Crystal; Space group; Method; Result
Ga4V2HfBa3O15; Pmc21; ML-DFT-HSE06; ε_inf 3.61
In5LiSe4S4; P-42m; ML-DFT-r2SCAN; optical dielectric constant calculated with r2SCAN 5.94